rhombohedral Tl5Bi (R32) by ML-r2SCAN => D(EF) with spin-orbit interaction 0.462 per eV per atom
orthorhombic YMnInS4 (Imma) by ML-r2SCAN + spin-orbit coupling => energy separation of the spin-split conduction bands 0.0 meV
O4N5S3 (P-1) by ML-r2SCAN+rVV10 shifted to the HSE06 gap => estimated absorption onset energy minus bandgap 0.052 eV
Ba16H6O10V2 (I4122) by ML-r2SCAN+rVV10 => Curie-Weiss temperature θCW -13 K
tetragonal Hf4O5N2 (I4cm) by ML-HSE06 => refractive index anisotropy (Δn) 0.017
orthorhombic As6Au5 (Immm) by ML-r2SCAN => reflectivity at the dip wavelength 50.2 %
monoclinic LaTa2BiO8 (Cc) by ML-r2SCAN => Young's modulus E 158 GPa
Ba3NbAs3O (Pnma) by ML-r2SCAN + spin-orbit coupling => energy separation of the spin-split conduction bands 0.0 meV
Cs2Mn3Cl8 (R-3m) by ML-r2SCAN+U and HSE06 => total infrared absorption intensity 1843 km/mol
YTaO4 (C2) by ML-r2SCAN => binding energy per atom relative to free atoms (SOC included) 7.31 eV/atom
tetragonal Ag2Co (I4/mcm) by ML-r2SCAN => longitudinal sound velocity 4.09 km s⁻¹
trigonal La7Ti5As7Ir11Pt (P3m1) by ML-r2SCAN (remark: probably metallic, and in good metals electrons carry most of the heat) => theoretical minimum κL 0.687 W/m-K
monoclinic GaSc2N3 (Cm), T/K = 300 by ML-r2SCAN => lattice thermal conductivity κl in the c direction 18.1 W/m-K
monoclinic Pt8Si2Al (C2/m) by ML-r2SCAN => rms Fermi velocity ⟨v_F²⟩^(1/2) 5.10 ×10⁵ m/s
orthorhombic NiPd2Hf (Pnma) by ML-r2SCAN => density of electronic states at εF 0.236 per eV per atom
tetragonal La6MgGa (I4/mmm) by ML-r2SCAN => product of resistivity and electron mean free path along the most favourable axis 20.8 ×10⁻¹⁶ Ω m²